Crystal; Symmetry; Method; Remark; Result
K5BrO6; C2/m; ML-r²SCAN; -; electronic permittivity 2.81
GaN–a-Ti0.6Ga0.4O0.72N0.72 interface; -; ML-r2SCAN with hybrid band edges; "a learned potential made the glass; this method failed a lab check"; electron barrier 0.29 eV
Be2WSiN4; R3m; ML-r2SCANh; -; electronic permittivity 6.90
RbTlP2S2O8; P31c; ML-r²SCAN; -; electron effective mass 1.28 m_e